Neural-network predictions for real and hypothetical materials (not calculations)

We ran ML-r²SCAN+rVV10 on InSnSi₂As₄ [I4̄2m] and found that its density is 4.82 g/cm³.
When Y₃Ni₈Al [R3m] is calculated with ML-DFT-r2SCAN, the colour CIELAB (L*) is 79.9.
We ran ML-DFT-r2SCAN on Sc₂SiTe [Pmmn] and found that its cohesive energy is 4.82 eV/atom.
We ran ML-r²SCAN+U on Pb₆Ni₅O₁₅ [R32] and found that its Young's modulus is 127 GPa.
When MnAl₃F₁₂ [R3̄] is calculated with ML-r²SCAN+U+rVV10, the distance to the next valence band of its spin is 0.453 eV.
When a neutral missing Mn atom (v_Mn) in MnO₂ [C2/m] (Mn-rich) is calculated with ML-r²SCAN+U, the change of net moment is 3.27 μB.
We ran ML-PBE0 on CaHfF₆ [P3̄1m] and found that its estimated least direct gap is 9.52 eV.
When the TiAlN₂(001) (P4/mmm) [rock salt (100)]/CuI(110) (F4̄3m) interface is calculated with ML-r²SCAN+rVV10 with HSE06 band edges (remark: this method failed a lab check), the hole barrier is 1.75 eV.